crystal & space group & system & theory & remark & result \\
\hline
triclinic Li$_{3}$CuGaAl$_{3}$Ge$_{8}$N$_{16}$ & No. 1 & - & ML-r²SCAN & - & bulk modulus 174 GPa \\
Al(001) on CeO2(111) (fluorite structure) & - & - & ML-r2SCAN+rVV10 with HSE06 band edges & - & electron barrier 0.71 eV \\
Si$_{0.78}$B$_{0.16}$Al$_{0.06}$O$_{x}$ glass & - & - & ML-r2SCAN+rVV10 & a learned potential made the glass & density 2.17 g/cm³ \\
monoclinic CaYCuSe$_{3}$ & No. 11 & - & ML-r²SCAN & - & estimated band gap 0.86 eV \\
monoclinic C$_{10}$H$_{12}$CdN$_{10}$O$_{4}$S$_{2}$ & No. 14 & Cd$_\text{N}$ defect, Δμ at the growth limit of lowest defect ΔH$_{f}$ & ML-r2SCAN with HSE06 band edges & further charges may be stable & formation energy with Fermi level in mid gap 3.02 eV \\
amorphous Ge38As22Se40 & - & - & ML-r2SCAN+rVV10 & a learned potential made the glass & formation energy -0.07 eV/atom \\
Fe$_{0.84}$Mo$_{0.09}$Zr$_{0.07}$ glass & - & - & ML-r²SCAN & a learned potential made the glass; the modulus is about 15% above a fully relaxed glass's & Young's modulus 138 GPa \\
Ce(OH)Cl & P63mc & - & ML-r²SCAN & - & electron effective mass 34 electron masses \\